ML-r²SCAN+rVV10 predicts that P63/mmc MnSb(10-11) on P63mc ZnS(0001)A [4H polytype] (remark: this method failed a lab check) has an interface separation energy of 1.39 J/m².